Worth remembering: F₆Mo₀.₀₅Rb₂W₀.₉₅ has an ML-estimated band gap of 2.2 electron-volts. The ML-estimated Debye temperature of PtCoMn₂O₆ takes the value 510 K. In addition, the ML-estimated band gap of Ag₀.₅Li₁.₅O is 3.52 eV. BaSr(WO4)2 shows an ML-estimated highest Raman-active frequency of around 950 cm-1.